# Estimates from a network trained on simulations for possibly hypothetical materials (not first-principles results)

Calculations on Ga1 Mo1 Ta1 (I4mm, no. 107) with ML-DFT (r2SCAN) yield a DOS at EF with SOC of 0.304 per eV per atom.